Estimates for ideal, clean interfaces

a Pm-3m YbHg(100)/Ia-3 Ho2O3(110) junction was studied in ML-predicted r2SCAN+rVV10 (remark: this method failed a lab check: work of separation), where its work of separation equals 1.9 J/m².